At the ML-PBEsol+U level, SrSb2O6 [#12] shows an electronic permittivity of 3.47.
According to ML-r²SCANh, ZnMo2O7 [#14] has an electronic permittivity of 3.13.
According to ML-DFT-r2SCAN, Hf2V2WO12 [#60] has an electronic permittivity of 3.49.
According to ML-DFT-r2SCAN, CsTl3Sn4TeS5 [#4] has an electronic permittivity by r2SCAN of 8.3.
According to ML-DFT-r2SCAN, SrAlGeF [#156] has an electronic permittivity by r2SCAN of 9.1.
According to ML-DFT-HSE06, Cd4Ga5Ag5S14 [#4] has an electronic permittivity of 5.49.
According to ML-DFT-HSE06, CaP2F12 [#99] has an electronic permittivity of 1.86.
According to ML-DFT-HSE06, Sn2SeS3 [#8] has an electronic permittivity of 6.91.
At the ML-DFT-HSE06 level, ScOsH5 [#63] shows an electronic permittivity of 7.54.
According to ML-DFT-HSE06, CuGaSnS4 [#82] has an electronic permittivity of 6.23.
At the ML-DFT-HSE06 level, AgNi2FeF8 [#65] shows an electronic permittivity of 2.76.
According to ML-DFT-r2SCAN, BiMg2AsO6 [Pnma] has an electronic permittivity by r2SCAN of 3.78.
According to ML-DFT-HSE06, SrNiBi4S5O19 [#2] has an electronic permittivity of 3.65.
At the ML-DFT-r2SCAN level, Li3CdGaO4 [#60] shows an electronic permittivity of 3.41.
According to ML-DFT-HSE06, LiBe2GaSe4 [#139] has an electronic permittivity of 6.35.
According to ML-DFT-HSE06, Mo2Te3O [P3m1] has an electronic permittivity of 13.7.
According to ML-HSE06, on the structure from r²SCAN, Sr2FeNiO4 [Pmmm] has an electronic permittivity of 4.59.
According to ML-r²SCAN and r²SCAN+rVV10, LiUO2(PO4)·4H2O [#85] has an electronic permittivity of 2.61.
At the ML-DFT-r2SCAN level, Sr3NbP3O [#62] shows an electronic permittivity of 6.40.
At the ML-DFT-HSE06 level, YSiO2N [#15] shows an electronic permittivity of 3.56.
According to ML-DFT-r2SCAN, C16H13NO4 [#2] has an electronic permittivity by r2SCAN of 3.09.
At the ML-DFT-HSE06 level, Zn5O8 [#12] shows an electronic permittivity of 3.90.
At the ML-DFT-HSE06 level, CsTl2YI6 [#20] shows an electronic permittivity of 4.01.
According to ML-HSE06, on the structure from r²SCANh, NaMg3(HPO4)2(PO4) [#15] has an electronic permittivity in HSE06 of 2.47.
At the ML-DFT-r2SCAN level, Sr2ZrO4 [P42/ncm] shows an electronic permittivity of 3.82.
According to ML-DFT-HSE06, ZnSb2O3N2 [#62] has an electronic permittivity of 4.80.
According to ML-DFT-HSE06, Cs3Li3Lu4O9 [#160] has an electronic permittivity of 3.47.
At the ML-DFT-HSE06 level, Al2VO4 [#59] shows an electronic permittivity of 3.58.
According to ML-DFT-HSE06, K4NaLa2AgB4O12 [I-4m2] has an electronic permittivity of 2.83.
According to ML-DFT-HSE06, TmBi2O4Br [#123] has an electronic permittivity of 5.11.
According to ML-DFT-r2SCAN, Li2Tl2Te3Se [#122] has an electronic permittivity by r2SCAN of 8.5.
According to ML-r²SCAN+U and HSE06, Ca2SiO4 [Cm] has an electronic permittivity of 2.82.